Machine-learning estimates, not calculations

Crystal	Theory	Remark	W_sep [J/m²]
film of HfRu(100) [Pm-3m] on YNi2(100) [Fd-3m]	ML-predicted r²SCAN+rVV10	-	3.89
film of IrGe4(10-11) [P3121] on NbRuSb(100) [F-43m]	ML-predicted r²SCAN+rVV10	this method failed a lab check: work of separation	2.29
interface between silver(111) and C-terminated Ti3AlC(111)	ML-predicted r²SCAN+rVV10	this method has passed no lab check, and failed one on pairs that react	2.31
film of Ba3Nb2O8(0001) [R-3m] on Cu2CdSiS4(110) [Pmn21]	ML-predicted r²SCAN+rVV10	-	0.62
Fm-3m ScS(100) on Pm-3m TbMg(110)	ML-predicted r²SCAN+rVV10	-	1.42
P-3m1 HfSe2(0001) on R-3m GeSb2Te4(0001)	ML-predicted r²SCAN+rVV10	-	0.25
F-43m GaP(100) on I4/m Ba2CaWO6(110)	ML-predicted r²SCAN+rVV10	-	1.04
Fd-3m SrPd2(100) on Pm-3m MgAg(111)	ML-predicted r²SCAN+rVV10	-	2.42
film of LiPd(0001) [P-6m2] on LaPt2(110) [Fd-3m]	ML-predicted r²SCAN+rVV10	-	2.65
I41md NbP(001) on Pnma ZrGe(001)	ML-predicted r²SCAN+rVV10	-	3.39
interface between lithium(110) and potassium chloride (001)	ML-predicted r²SCAN+rVV10	this method failed a lab check: a work of adhesion's change between two substrates	0.27
film of zirconium monotelluride (10-11) [P-6m2] on copper(111) [Fm-3m]	ML-predicted r²SCAN+rVV10	-	2.51
film of gold(111) [Fm-3m] on gallium arsenide (110) [F-43m]	ML-predicted r²SCAN+rVV10	this method failed a lab check: work of separation	1.16
film of YGe(001) [Cmcm] on magnesium diboride (10-10) [P6/mmm]	ML-predicted r²SCAN+rVV10	-	2.57
film of Co2MnSn(100) [Fm-3m] on barium zinc oxysulfide (010) [Cmcm]	ML-predicted r²SCAN+rVV10	this method failed a lab check: work of separation	1.55
Im-3m W(110) on Fm-3m Co2MnGa(111)	ML-predicted r²SCAN+rVV10	-	5.34